However they are worded, all statements below give machine-learned estimates of the named method's results, not calculations or measurements. Some random noise has been added.

ML-predicted r2SCAN | an interface between V2H and Si(001) containing the Ge-on-Si substitution (remark: an idealized interface) | dopant segregation energy (best interface site relative to the semiconductor interior, negative if the interface is preferred) | -0.12 eV
The ML-predicted r2SCAN value of the segregation energy (final minus initial energy as the dopant leaves the semiconductor interior for the best interface site) for the Al_i defect at the buried interface of PtGe2 (CaCl2 type)-covered Ge(001) (remark: an idealized interface) is -3.3 eV.
For Ni3Ge on Si(111) with the Ru interstitial at the interface (remark: an idealized interface), the interfacial segregation energy at the ML-predicted r2SCAN level of theory is -1.6 eV.
This section concerns the Cr interstitial located at the SiGe(110)/TiNi boundary (remark: an idealized interface), whose segregation energy (dopant energy at the best interface site minus that inside the semiconductor) in ML-predicted r2SCAN is -2.54 eV.
The short answer is that the ML-predicted r2SCAN segregation energy (energy change on moving the dopant from inside the semiconductor to its most stable interface site) for an interface between amorphous Sc0.6La0.4O1.5 and Si(001) containing C on the Si sublattice (remark: an idealized interface; a learned potential made the glass) is about -0.5 eV.
Using ML-predicted r2SCAN, we find that the segregation energy (best interface site versus semiconductor bulk, negative values favour pile-up) for P on the Ge sublattice at the boundary between Ge(110) and a film of ZrPt3 (remark: an idealized interface) is -1.3 eV.
ML-predicted r2SCAN segregation energy per atom (most stable interface position minus a position inside the semiconductor) for O at an interstitial site at the boundary between Ge(001) and a film of ErSi (remark: an idealized interface): -2.77 eV.
Based on ML-predicted r2SCAN, the segregation energy (energy change on moving the dopant from inside the semiconductor to its most stable interface site) for the Pd interstitial at the Si(110) face beneath a layer of Ta (bcc) (remark: an idealized interface) is estimated at about -2.7 eV.
ML-predicted r2SCAN bulk-to-interface segregation energy for an interface between Sn (white tin) and Si(001) containing interstitial Cr (remark: an idealized interface): about -0.64 eV.
When the O_i defect at the plane of contact between amorphous Ho0.7Si0.3O1.41N0.16 and Ge(001) (remark: an idealized interface; a learned potential made the glass) is treated with ML-predicted r2SCAN, the bulk-to-interface transfer energy (dopant energy at the best interface site minus that in the semiconductor) is -0.9 eV.
ML-predicted r2SCAN predicts the segregation energy (dopant energy at the best interface site minus that inside the semiconductor) for the YRh/Si(001) heterointerface hosting the Zr interstitial (remark: an idealized interface) to be about -2.42 eV.
Q: What is the ML-predicted r2SCAN interfacial segregation energy for one In atom in place of a host Si atom at the boundary between Si(111) and a film of Zr2Cu (remark: an idealized interface)? A: -1.1 eV.
The ML-predicted r2SCAN number for the segregation energy per dopant atom of Sn on the Si sublattice at the Gd5Si3 (relaxed from COD 1533596)/Si(111) interface (remark: an idealized interface) is -0.68 eV.
The entry for the Zr interstitial at the boundary between Si(110) and a film of HfN (remark: an idealized interface) records the ML-predicted r2SCAN solute segregation energy (energy with the dopant at its preferred interface site less that with it in the semiconductor) as about -1.1 eV.
If you need the segregation energy per atom (most stable interface position minus a position inside the semiconductor) for In on a host lattice site at the interface of Cr on SiGe(001) (remark: an idealized interface), ML-predicted r2SCAN gives -0.8 eV.
Next is Sn at a site normally held by Si at an interface site in the Nb3Sn (relaxed from COD 1523423)/Si(001) stack (remark: an idealized interface), where ML-predicted r2SCAN puts the best-site segregation energy at about -0.5 eV.
Result for one Cr atom in an interstitial position at the interface of YSb on Si(001) (remark: an idealized interface), ML-predicted r2SCAN level, minimum segregation energy (interface minus semiconductor interior, at the most favourable site): -1.0 eV.
